Surrogate-model predictions

{"formula": "Cmce Bi2TeO6(010) on Fm-3m Mg2Si(111)", "xc": "ML-r2SCAN+rVV10", "work of separation [J/m²]": 1.84}
{"formula": "Fd-3m LiZn(100) on Fd-3m Ti2C(100)", "xc": "ML-r2SCAN+rVV10", "work of separation [J/m²]": 2.63}
{"formula": "Pm-3n Nb3Te(111) on R-3m Ge4As2Te7(0001)", "xc": "ML-r2SCAN+rVV10", "remark": "this method failed a lab check: work of separation", "work of separation [J/m²]": 2.74}
{"formula": "P4/nmm ZrSiS(001) on Fm-3m TaN(100)", "xc": "ML-r2SCAN+rVV10", "work of separation [J/m²]": 1.33}
{"formula": "Pnma GdScO3(110) on Fdd2 PtF4(010)", "xc": "ML-r2SCAN+rVV10", "work of separation [J/m²]": 2.77}
{"formula": "Pm-3m CuAu3(110) on Pn-3m Ag2O(110)", "xc": "ML-r2SCAN+rVV10", "remark": "this method failed a lab check: work of separation", "work of separation [J/m²]": 2.17}
{"formula": "Pm-3m FeRh(110) on R32 Ni3Se2(10-11)", "xc": "ML-r2SCAN+rVV10", "work of separation [J/m²]": 2.27}
{"formula": "CrB4(001) [Pnnm] with a CoSn(20-21) [P6/mmm] overlayer", "xc": "ML-r2SCAN+rVV10", "work of separation [J/m²]": 3.2}